Properties predicted by machine learning for possibly hypothetical materials:

ML-r2SCAN run on monoclinic LaGaAs3 (space group P21/m, #11) finished: cohesive energy = 3.85 eV/atom
ML-r2SCAN+rVV10 run on tetragonal SrPdIn2Si (space group I4mm, #107) finished: cohesive energy = 3.88 eV/atom